Machine-learning estimates, not calculations

Task: estimate the estimated r²SCAN+rVV10 result for a film of ThS₂(011) [Pnma] on Ba₃Nb₂O₈(01-12) [R-3m].
Answer: ideal work of separation (W_sep) 1.04 J/m2

Task: estimate the estimated r²SCAN+rVV10 result for a film of Cr₂AlC(10-10) [P6₃/mmc] on TiO₂(110) [P4₂/mnm] (remark: this method failed a lab check: work of separation).
Answer: ideal work of separation (W_sep) 1.39 J/m2

Q: What does estimated r²SCAN+rVV10 give for a film of Co₂B(110) [I4/mcm] on ZrSi₂(010) [Cmcm]?
A: The ideal work of separation (W_sep) is 5.08 J/m2.

Q: What does estimated r²SCAN+rVV10 give for a film of Pd₃Sn(110) [Pm-3m] on NdOCl(001) [P4/nmm] (remark: this method failed a lab check: work of separation)?
A: The ideal work of separation (W_sep) is 0.61 J/m2.

Q: What does estimated r²SCAN+rVV10 give for a film of Ru₂Si(010) [Pnma] on Se(10-10) [P3₁21] (remark: this method failed a lab check: work of separation)?
A: The ideal work of separation (W_sep) is 2.31 J/m2.

Task: estimate the estimated r²SCAN+rVV10 result for P42/n Zr3Ge(100) on I-4 Cu2ZnSnS4(100) (remark: this method failed a lab check: work of separation).
Answer: ideal work of separation (W_sep) 3.21 J/m2

Task: estimate the estimated r²SCAN+rVV10 result for a film of K₂Se(110) [Fm-3m] on BiOF(001) [P4/nmm].
Answer: ideal work of separation (W_sep) 0.45 J/m2

Q: What does estimated r²SCAN+rVV10 give for P-3m1 TiTe2(0001) on I4/mmm In(001)?
A: The ideal work of separation (W_sep) is 0.54 J/m2.

Task: estimate the estimated r²SCAN+rVV10 result for a film of TaB(010) [Cmcm] on ThSe(100) [Fm-3m].
Answer: ideal work of separation (W_sep) 2.56 J/m2

Task: estimate the estimated r²SCAN+rVV10 result for a film of BaAu₂P₄(001) [Fddd] on HoNiSb(110) [F-43m].
Answer: ideal work of separation (W_sep) 1.93 J/m2

Task: estimate the estimated r²SCAN+rVV10 result for a film of YPt₂(111) [Fd-3m] on CrB₄(001) [Pnnm].
Answer: ideal work of separation (W_sep) 3.88 J/m2

Q: What does estimated r²SCAN+rVV10 give for a film of CaAgP(10-10) [P-62m] on CaAgAs(10-10) [P-62m]?
A: The ideal work of separation (W_sep) is 2.51 J/m2.

Q: What does estimated r²SCAN+rVV10 give for Pm-3n Nb3Au(110) on I41/a BaMoO4(112) (remark: this method failed a lab check: work of separation)?
A: The ideal work of separation (W_sep) is 2.05 J/m2.

Q: What does estimated r²SCAN+rVV10 give for Zr(0001) on CeO2(111) (fluorite structure) (remark: this method failed a lab check: a work of adhesion's change between two substrates)?
A: The separation work is 3.42 J/m2.

Task: estimate the estimated r²SCAN+rVV10 result for a film of Zr₃O(10-11) [R-3c] on HfSi(001) [Pnma].
Answer: ideal work of separation (W_sep) 2.96 J/m2

Task: estimate the estimated r²SCAN+rVV10 result for a film of HfW₂(100) [Fd-3m] on Ru₇B₃(0001) [P6₃mc].
Answer: ideal work of separation (W_sep) 5.57 J/m2

Q: What does estimated r²SCAN+rVV10 give for a film of YSi₂(103) [I4₁/amd] on Ge(110) [Fd-3m] (remark: this method failed a lab check: work of separation)?
A: The ideal work of separation (W_sep) is 1.54 J/m2.

Q: What does estimated r²SCAN+rVV10 give for a film of BaNbO₃(111) [Pm-3m] on NbC(100) [Fm-3m]?
A: The ideal work of separation (W_sep) is 2.13 J/m2.

Task: estimate the estimated r²SCAN+rVV10 result for I4/mmm HfH2(101) on C2/m TaSb2(001).
Answer: ideal work of separation (W_sep) 2.49 J/m2

Task: estimate the estimated r²SCAN+rVV10 result for P6/mmm TaB2(10-11) on Im-3m Li(111).
Answer: ideal work of separation (W_sep) 2.23 J/m2

Task: estimate the estimated r²SCAN+rVV10 result for a film of LaGa₂(10-12) [P6/mmm] on Fe₃O₄(100) [Fd-3m].
Answer: ideal work of separation (W_sep) 1.72 J/m2

Q: What does estimated r²SCAN+rVV10 give for a film of Ti₂N(111) [P4₂/mnm] on Ca(100) [Fm-3m]?
A: The ideal work of separation (W_sep) is 1.81 J/m2.

Task: estimate the estimated r²SCAN+rVV10 result for a film of CaMoO₄(001) [I4₁/a] on CsPbF₃(100) [Pm-3m].
Answer: ideal work of separation (W_sep) 0.39 J/m2

Task: estimate the estimated r²SCAN+rVV10 result for a film of IrO₂(101) [P4₂/mnm] on GeTe(11-20) [R3m] (remark: this method failed a lab check: work of separation).
Answer: ideal work of separation (W_sep) 1.67 J/m2

Q: What does estimated r²SCAN+rVV10 give for a film of Al(111) [Fm-3m] on TaRu(101) [P4/mmm]?
A: The ideal work of separation (W_sep) is 3.47 J/m2.

Q: What does estimated r²SCAN+rVV10 give for a film of Ni₃N(0001) [P6₃22] on Ba₃SnO(111) [Pm-3m]?
A: The ideal work of separation (W_sep) is 2.66 J/m2.

Q: What does estimated r²SCAN+rVV10 give for a film of SiO₂(10-11) [P3₂21] on CdF₂(111) [Fm-3m]?
A: The ideal work of separation (W_sep) is 2.19 J/m2.

Q: What does estimated r²SCAN+rVV10 give for the Fe(110)–cubic perovskite-structured SrVO₃(110) interface (remark: this method has passed no lab check, and failed one on pairs that react)?
A: The separation work is 1.81 J/m2.

Q: What does estimated r²SCAN+rVV10 give for a film of TbHg(111) [Pm-3m] on Ti₆Ge₅(110) [Ibam]?
A: The ideal work of separation (W_sep) is 2.82 J/m2.

Q: What does estimated r²SCAN+rVV10 give for a film of K₂Se₃(010) [Cmc2₁] on Ca₄Bi₂O(001) [I4/mmm]?
A: The ideal work of separation (W_sep) is 0.74 J/m2.

Task: estimate the estimated r²SCAN+rVV10 result for Fm-3m Ir(111) on Fm-3m SnTe(100) (remark: this method failed a lab check: work of separation).
Answer: ideal work of separation (W_sep) 2.09 J/m2

Task: estimate the estimated r²SCAN+rVV10 result for a film of Zr₃AlN(010) [Cmcm] on PtSb(10-10) [P6₃/mmc].
Answer: ideal work of separation (W_sep) 3.44 J/m2